Surrogate-model predictions

- hexagonal NbN (10-12)/tetragonal NbIr (100) interface: ML-estimated r²SCAN+rVV10 work of separation 5.16 J/m²